Learned estimates of DFT results for real and hypothetical materials

We ran ML-r2SCAN and r2SCAN+rVV10 on Na3SrCa2Nd3Te3Se6 (space group P-1) and found that its optical permittivity ε_opt is 5.8.
We ran ML-r2SCAN meta-GGA on DyRuBeB (space group P212121) (remark: 4f levels left out) and found that its estimated bandgap energy is 0.0 eV.
When Ni3ZrO5 (space group Pmma) is calculated with ML-r2SCAN+U+rVV10, the m_e* is 1.7 m₀.
We ran ML-r2SCAN+rVV10 on Fm-3m NbC(100) on I-42d MgSiAs2(001) (remark: this method failed a lab check) and found that its interfacial work of separation is 1.2 J/m^2.
When a (011)-oriented AgAsO2 surface (space group P21) is calculated with ML-r2SCAN meta-GGA, the E_vac − E_VBM is 5.6 eV.
We ran ML-r2SCAN meta-GGA on CsAgHfS3 (space group Cmcm) and found that its m_e* is 0.8 m₀.
When Zr15SiO32 (space group C2/c) is calculated with ML-r2SCAN meta-GGA, the optical permittivity ε_opt is 4.8.
When a (201)-oriented Tl2Cu4S3 surface (space group C2/m) is calculated with ML-r2SCAN meta-GGA, the surface energy per unit area is 0.3 J/m^2.
When amorphous Ge10Se46Sn44 is calculated with ML-r2SCAN+rVV10 (remark: a learned potential made the glass), the Young modulus is 28 GPa.
When NaBa3TaO6 (space group R-3c) is calculated with ML-r2SCAN meta-GGA, the static k value is 19.
When tetragonal Sr2MgTeO6 is calculated with ML-HSE06 hybrid DFT, the static k value is 15.
We ran ML-r2SCAN meta-GGA on Co–Cr–B metallic glass (48 at.% Co, 26 at.% Cr and 26 at.% B) (remark: a learned potential made the glass) and found that its density ρ is 7.5 g cm⁻³.
When a-Si-Mg-O-N (cation ratio Si:Mg = 63:37, N/(N+O) = 0.21) is calculated with ML-r2SCAN+rVV10 (remark: a learned potential made the glass), the density ρ is 2.8 g cm⁻³.
We ran ML-r2SCAN meta-GGA on BaAgAs (space group P63/mmc) and found that its valence-band hole effective mass is 0.18 m₀.
We ran ML-r2SCAN meta-GGA on the (101) surface of Ag16Mg8Ge8Se31S (space group P1) and found that its surface energy per unit area is 0.4 J/m^2.
We ran ML-HSE06 hybrid DFT on InBi3O6 (space group P-1) and found that its estimated bandgap energy is 3.4 eV.
When Na2Ni2Mo3O12 (space group Pna21) is calculated with ML-HSE06 hybrid DFT, the E_form is -1.9 eV atom⁻¹.
We ran ML-r2SCAN+rVV10 on a neutral vacancy on the phosphorus sublattice in AgP10 (space group P-1) (P-rich) and found that its formation energy is 1.2 eV.
We ran ML-r2SCAN+rVV10 on a (110)-oriented ZrNi4Sb2 surface (space group P42/mnm) and found that its WF is 4.4 eV.
When Ba6Sr (space group R-3m) is calculated with ML-r2SCAN meta-GGA, the plasma frequency is 1.5 eV.
When monolayer PtSe2 on NbSe2 is calculated with ML-r2SCAN+rVV10, the unrelaxed interfacial cleavage energy is 0.3 J/m^2.
We ran ML-r2SCAN meta-GGA on the largely disordered AlPt/a-HfSiO4 interface (remark: a learned potential made the glass) and found that its work of separation with slabs frozen at the interface geometry is 1.6 J/m^2.
We ran ML-r2SCAN+rVV10 on a-Ta0.5W0.26Ge0.24Ox (remark: a learned potential made the glass) and found that its per-atom formation energy is -2.5 eV atom⁻¹.
We ran ML-HSE06 on a learned potential's paths on calcium vacancy hopping in calcium metastannate (CaSnO3) (space group Pm-3m) (ion charge: 2, path: the easiest) and found that its barrier height for migration is 2.0 eV.